* (10-11) Bi4 Pd3 Te2 surface (P3): ML-RPBE RPBE ΔE_ads(*O) 1.26 eV
* (0 0 1) Ca5 In11 Rh2 surface (Pnma): ML-RPBE RPBE ΔE_ads(*H) -0.14 eV
* (2 0 1) Ag2 Te3 surface (C2/m): an ML model of the study of adsorption in HSE06 (starting from r2SCAN's structures) O adsorption energy (HSE06) 2.04 eV
* (1 0 0) N4 Nb3 Ni3 Pd1 Zn3 surface (Pm-3m): an ML model of the study of adsorption in HSE06+D4 (starting from r2SCAN+rVV10's structures) E_ads(H) from HSE06+D4 -0.61 eV